# Neural-network predictions for known or invented materials

Q: What does ML-r²SCAN give for Ti2Sc4C5 (#12)?
A: The formation energy from the elements is -0.7 eV/atom.

Task: estimate the ML-r²SCAN result for a-Si0.42Hf0.4Al0.18O1.91 (remark: a learned potential made the glass).
Answer: zero-frequency dielectric constant 9